Task: estimate the ML-r2SCAN meta-GGA result for amorphous SiO2/HfO2 with an oxide layer of 75% Ta and 25% Ce (remark: a learned potential made the glass; this method failed a lab check; the HfO2 is largely crystalline).
Answer: threshold voltage shift ΔV_th -0.384 V

Task: estimate the ML-r²SCAN+U result for Ni2PdF6 (space group P-1) (remark: without LO-TO splitting).
Answer: highest Γ-point phonon frequency 523 cm^-1

Task: estimate the ML-r²SCAN+U and HSE06 result for MgCoPt6O12 (space group I212121).
Answer: static k value 11.1

Q: What does ML-r²SCAN+rVV10 give for Pbcn FeAl3Si2(001) on P4mm BaTiO3(100) (remark: this method failed a lab check)?
A: The separation work is 2.56 J/m^2.

Task: estimate the ML-r2SCAN meta-GGA result for Sc4PtAgAu2 (space group R-3m).
Answer: Drude plasma frequency 4.82 eV

Q: What does ML-r2SCAN meta-GGA give for GaN(10-10) contacted by PdSi?
A: The specific interfacial energy is 1.12 J/m^2.

Task: estimate the ML-r²SCAN+rVV10 result for monolayer WSe2 supported on ZrSiTe.
Answer: unrelaxed work of separation W_sep 0.28 J/m^2

Task: estimate the ML-r²SCAN+rVV10 with HSE06 band edges result for a Fm-3m TiC(100) contact to P63/mmc BN(0001) (remark: this method failed a lab check).
Answer: n-type Schottky barrier 3.08 eV

Q: What does ML-r²SCAN+rVV10 give for Pm-3m VIr3(100) on Pnma Ca2Si(100) (remark: this method failed a lab check)?
A: The separation work is 2.89 J/m^2.

Q: What does ML-HSE06 hybrid DFT give for the (010) surface plane of BaLaCuO2(AlO3) (space group Cm) (from the bulk band edges)?
A: The VBM depth below vacuum is 6.11 eV.

Q: What does ML-r2SCAN meta-GGA give for In8Ge4Se7 (space group R3m)?
A: The static k value is 14.7.

Task: estimate the ML-r2SCAN meta-GGA result for Sr10Ca12LaY (space group P21/m).
Answer: Drude plasma frequency 1.37 eV

Task: estimate the ML-r2SCAN meta-GGA result for Co3Pt12Cu (space group P4/mmm).
Answer: unscreened plasma frequency ω_p from the r²SCAN functional 5.13 eV

Task: estimate the ML-r2SCAN meta-GGA result for OsAu on amorphous HfO2 (remark: a learned potential made the glass).
Answer: unrelaxed work of separation 0.64 J/m^2

Task: estimate the ML-r²SCAN+U and HSE06 result for MgFeAs2O7 (space group P-1).
Answer: high-frequency dielectric constant 3.15

Task: estimate the ML-r2SCAN meta-GGA result for a-La33Ti5.8O61.2 (remark: a learned potential made the glass).
Answer: static relative permittivity 25.9

Q: What does an ML model of the study of adsorption in HSE06 (starting from r²SCAN's structures) give for LiCd2Zn2AlS6 (120) (space group P21)?
A: The ΔE_ads(CO) at the HSE06 level is -0.41 eV.

Task: estimate the ML-r²SCAN+rVV10 result for AlSnGeTe3S (space group P1).
Answer: average LTC at room temperature excluding isotope scattering, from r2SCAN Boltzmann transport calculations 1.10 W/(m K)

Task: estimate the ML-r²SCAN+rVV10 with HSE06 band edges result for an Ir(111) coating on SnO2-terminated BaSnO3(001).
Answer: n-type Schottky barrier 0.39 eV

Q: What does ML-r2SCAN meta-GGA give for MgNbO4 (space group I41md)?
A: The hole effective mass m_p* is 2.46 m_e.

Task: estimate the ML-r2SCAN meta-GGA result for SrCu2InS4 (space group P1).
Answer: estimated band gap E_g 0.00 eV

Task: estimate the ML-GW (G₀W₀@r²SCAN) result for ZnCoF4 (space group P21/c).
Answer: estimated band gap E_g 5.29 eV

Task: estimate the ML-HSE06 hybrid DFT result for Na2ZnTiO4 (space group Pc).
Answer: estimated band gap E_g 5.27 eV

Q: What does ML-r2SCAN meta-GGA give for La2TiN3 (space group C2/c)?
A: The ρ(300 K) is 100 μΩ cm.

Task: estimate the ML-r2SCAN meta-GGA result for a-La–Zr–O–N (20.3 at.% La, 19.5 at.% Zr, 42.2 at.% O and 18.1 at.% N) (remark: a learned potential made the glass).
Answer: static relative permittivity 26.7

Q: What does ML-r²SCAN+rVV10 give for a-Te16.7Ge16.7O66.7 (remark: a learned potential made the glass)?
A: The E_form is -1.38 eV atom⁻¹.

Task: estimate the ML-r²SCAN+rVV10 result for the (001) surface of Sc3PS3 (space group P21/m).
Answer: work function Φ 5.25 eV

Task: estimate the ML-r²SCAN+rVV10 result for amorphous Si0.86B0.06Al0.05Ti0.03O1.945 (remark: a learned potential made the glass).
Answer: Young's modulus E 63 GPa

Q: What does ML-r²SCAN+rVV10 give for a Pb(111) coating on YF3(001) (remark: this method failed a lab check)?
A: The ideal work of separation (W_sep) is 0.39 J/m^2.

Q: What does ML-r²SCAN+rVV10 with HSE06 band edges give for an Os(0001) coating on BaO-terminated BaZrO3(001)?
A: The n-type Schottky barrier is 2.42 eV.

Task: estimate the ML-r²SCAN+rVV10 result for the (10-1) surface of AgOSiN (space group P21/m).
Answer: VBM depth below vacuum 5.53 eV

Q: What does ML-r2SCAN meta-GGA give for Ca11Ga14Co3PIr6 (space group I-4m2)?
A: The Drude plasma frequency is 2.06 eV.